Values estimated by a neural network for possibly hypothetical materials.

With ML-r2SCAN+rVV10 with HSE06 band edges, we obtain for V<sub>Rb</sub> in RbBa<sub>2</sub>AlTe<sub>4</sub> (Pnma) (growth conditions giving the lowest defect formation energy) (remark: further charges may be stable) a formation energy ΔE<sub>f</sub> with the Fermi level at the center of the bandgap of -0.08 eV.
Calculations on Y2ThS5 (Pnma) with ML-r2SCAN+rVV10 yield a bulk modulus B of 89 GPa.
Calculations on the (110) surface of Tb2W2O9 (P21/c) with ML-r2SCAN+U yield a surface energy γ of 0.88 J/m².
Calculations on a-Al<sub>0.62</sub>Hf<sub>0.23</sub>Si<sub>0.15</sub>O<sub>x</sub> with ML-r2SCAN+rVV10 (remark: a learned potential made the glass) yield a Young's modulus of elasticity of 139 GPa.
With ML-r2SCAN+U, we obtain for Ni3W2C2O16 (P1) an estimated energy gap of 1.95 eV.
With ML-r2SCAN+rVV10, we obtain for C<sub>14</sub>H<sub>10</sub>IN<sub>3</sub>O<sub>2</sub> (P-1) an enthalpy of formation of -0.02 eV per atom.
Calculations on Cmce KO(010) on Fm-3m Mg2Ge(110) with ML-r2SCAN+rVV10 with HSE06 band edges yield a valence band lineup (KO measured from Mg<sub>2</sub>Ge) of -2.44 eV.
With ML-r2SCAN with HSE06 band edges, we obtain for Al<sub>Sn</sub> in zinc tin trioxide (R3c) (remark: further charges may be stable) an acceptor ionization energy (0/1-) of 1.01 eV.
Calculations on a P4_2/nmc HfO2(100)/R-3m LiCoO2(0001) heterostructure with ML-r2SCAN+rVV10 with HSE06 band edges yield a valence band lineup (HfO<sub>2</sub> measured from LiCoO<sub>2</sub>) of -0.82 eV.
Calculations on CsGdTeSe (R3) with ML-r2SCAN+rVV10 yield a hole eff. mass of 0.81 m_e.
With an ML model of the study of a defect (r2SCAN, against HSE06's band edges), we obtain for Ca<sub>Ag</sub> in CuAgP<sub>4</sub> (P2<sub>1</sub>/c) (remark: further charges may be stable) a formation energy of the defect with the Fermi level at mid-gap, under growth conditions that favour it of 1.65 eV.
Calculations on the InGaP<sub>2</sub>(001) [P-4m2] [zincblende (100)]/ScAlN<sub>2</sub>(110) [Pmc2<sub>1</sub>] [wurtzite (10-10)] interface with ML-r2SCAN+rVV10 with HSE06 band edges yield a valence band lineup (InGaP<sub>2</sub> measured from ScAlN<sub>2</sub>) of 1.58 eV.
With ML-r2SCAN meta-GGA, we obtain for calcium titanium trioxide (I4/mcm) a static dielectric constant κ of 169.
With ML-r2SCAN+rVV10, we obtain for the (02-21) surface of yttrium trihydroxide (R-3) a VBM depth below vacuum of 5.93 eV.
Calculations on SrMgGe (C2/m) with ML-r2SCAN meta-GGA yield a static dielectric constant κ of 23.6.
With ML-r2SCAN+rVV10 with HSE06 band edges, we obtain for PdSb<sub>2</sub>(110) [Pa-3] on top of CdS(10-10) [P6<sub>3</sub>mc] (remark: this method failed a lab check) an E<sub>c</sub> − E<sub>F</sub> at the interface of 0.54 eV.
With ML-r2SCAN+rVV10, we obtain for a-AlMgHfO<sub>x</sub> (Al:Mg:Hf = 82:11:7) (remark: a learned potential made the glass) a Young's modulus of elasticity of 155 GPa.
With ML-r2SCANh, we obtain for Nb<sub>2</sub>MoPb<sub>3</sub>O<sub>8</sub> (P2<sub>1</sub>) an ε<sub>∞</sub> of 7.37.
Calculations on a neutral Mn vacancy in Mn8ON7 (Fm-3m) (Mn-rich) with ML-r2SCAN meta-GGA yield a defect formation energy of 1.69 eV.
With ML-r2SCAN on a learned potential's paths, we obtain for interstitial oxygen (O<sub>i</sub>) diffusion in KCe(SO<sub>4</sub>)<sub>2</sub> (P-1) (ion charge: -2, path: the easiest) a diffusion barrier of 0.76 eV.
Calculations on Ba<sub>3</sub>YZr<sub>2</sub>SbO<sub>2</sub> (Cm) with ML-r2SCAN+rVV10 yield a plasma energy of 1.83 eV.
With ML-r2SCAN+D4, we obtain for the (113) surface of Bi<sub>2</sub>OS<sub>2</sub> (P4/nmm) a VBM depth below vacuum of 5.05 eV.
With ML-r2SCAN+U, we obtain for neutral V<sub>As</sub> in Gd<sub>2</sub>AsO<sub>2</sub> (Cmce) (arsenic-rich environment) a defect formation energy of 1.35 eV.
With ML-r2SCAN meta-GGA, we obtain for Zr<sub>19</sub>Zn<sub>2</sub>N<sub>11</sub> (Fmmm) a plasma energy of 2.29 eV.
With ML-r2SCAN with HSE06 band edges, we obtain for Ni<sub>2</sub>Ge on a β-Ga<sub>2</sub>O<sub>3</sub>(001) substrate (remark: this method failed a lab check) an E<sub>c</sub> − E<sub>F</sub> at the interface of 0.97 eV.
Calculations on Ti<sub>3</sub>Pt<sub>5</sub> on a GaN(0001) substrate with ML-r2SCAN meta-GGA yield an interface energy of 1.45 J/m².
With ML-HSE06 hybrid DFT, we obtain for Si on Se's site in TmNaSe2 (P21/c) (remark: further charges may be stable; 4f levels left out) an acceptor ionization energy (0/1-) of 1.58 eV.
Calculations on Ba<sub>3</sub>Bi<sub>2</sub> (Pnma) with ML-r2SCAN+rVV10 (remark: without LO-TO splitting) yield a top zone-centre optical mode of 116 cm⁻¹.
Calculations on Sr vacancy in Sr7V4O17 (R-3m) (in the growth that favours it most) with ML-r2SCAN with HSE06 band edges (remark: further charges may be stable) yield a formation energy ΔE<sub>f</sub> with the Fermi level at the center of the bandgap of 1.02 eV.
With ML-r2SCAN meta-GGA, we obtain for TiTa<sub>14</sub>Re (Cmmm) an estimated energy gap of 0.00 eV.
Calculations on NiAl(110) bonded to NiGe(011) (MnP type) with ML-r2SCAN+rVV10 (remark: this method failed a lab check) yield a work of separation of 2.36 J/m².
Calculations on the (102) surface of Zn3BeTe4 (I-42m) (from the bulk band edges) with ML-HSE06 hybrid DFT yield a VBM depth below vacuum of 5.63 eV.